# Predictions of a model fitted to DFT for real and hypothetical materials (not calculations)

[ML-r2SCAN+U+rVV10] Ti3SeBr7 in P3: hole mass = 6.5 m_e